Learned estimates of DFT results for possibly hypothetical materials (not first-principles results)

Formula & Space group & Method & Electron effective mass m* [mₑ] \\
\hline
Ag$_4$Se$_4$Zr & I-42m & ML-r2SCAN+rVV10 & 0.30 \\